# Neural-network predictions for known or invented materials (not first-principles results)

Within ML-r2SCAN+rVV10 shifted to the HSE06 gap, KLuSiSe4 (No. 4) is found to have an E_onset (direct absorption, α = 10/μm) of 3.8 eV.
Cs3Y2BiO6 (C2/m) was studied in ML-r2SCAN shifted to the HSE06 gap, where its E_onset (direct absorption, α = 10/μm) equals 4.3 eV.
Ca2FeAl2Sn4ScO16 (No. 2) was studied in ML-r2SCAN+U shifted to the HSE06 gap, where its E_onset (direct absorption, α = 10/μm) equals 5.0 eV.
Within ML-r2SCAN+rVV10 shifted to the HSE06 gap, Sr2BeBiP (No. 11) is found to have an E_onset (direct absorption, α = 10/μm) of 2.0 eV.
Within ML-r2SCAN+rVV10 shifted to the HSE06 gap, Al2SeO6 (No. 136) is found to have an E_onset (direct absorption, α = 10/μm) of 5.3 eV.
Ca2LuRuO6 (P21/c) was studied in ML-r2SCAN shifted to the HSE06 gap, where its E_onset (direct absorption, α = 10/μm) equals 2.9 eV.
Within ML-r2SCAN shifted to the HSE06 gap, Cs4NpSiF14 (No. 87) is found to have an E_onset (direct absorption, α = 10/μm) of 5.4 eV.
Within ML-r2SCAN+rVV10 shifted to the HSE06 gap, LiIO3 (No. 9) is found to have an E_onset (direct absorption, α = 10/μm) of 5.3 eV.
Within ML-r2SCAN shifted to the HSE06 gap, Sr2ScO2(PO4) (C2/c) is found to have an E_onset (direct absorption, α = 10/μm) of 6.7 eV.
Within ML-r2SCAN shifted to the HSE06 gap, SrIn2ZrF8 (No. 10) is found to have an E_onset (direct absorption, α = 10/μm) of 4.1 eV.
Within ML-r2SCAN shifted to the HSE06 gap, FrRb7La3O3F11 (No. 2) is found to have an E_onset (direct absorption, α = 10/μm) of 6.0 eV.
Sb2PH3N3Cl3 (No. 1) was studied in ML-r2SCAN+rVV10 shifted to the HSE06 gap, where its E_onset (direct absorption, α = 10/μm) equals 4.2 eV.
Within ML-r2SCAN shifted to the HSE06 gap, Cd2TiO2Se2 (No. 11) is found to have an E_onset (direct absorption, α = 10/μm) of 2.9 eV.
Within ML-r2SCAN shifted to the HSE06 gap, SrYAgSe3 (Cmcm) is found to have an E_onset (direct absorption, α = 10/μm) of 3.4 eV.
Within ML-r2SCAN shifted to the HSE06 gap, Fr2LuIO6 (No. 225) is found to have an E_onset (direct absorption, α = 10/μm) of 5.0 eV.
Within ML-r2SCAN shifted to the HSE06 gap, BaNi2Se4 (No. 11) is found to have an E_onset (direct absorption, α = 10/μm) of 1.8 eV.